Approximate values from a learned model for possibly hypothetical materials (not first-principles results):

With ML-r2SCAN, we obtain for Ba4PtCu3 [Pmm2] an atomization energy per atom with SOC of 3.30 eV/atom.

With ML-r2SCAN, we obtain for Sr4MnPdC4 [Immm, No. 71] a Debye temperature TD of 294 K.